A fitted model's guesses (not calculations):

According to ML-RPBE, a (110)-oriented surface of Ho₃Ni₆Mg₂ (Im3̄m, #229) has a H adsorption energy (RPBE) of -0.85 eV.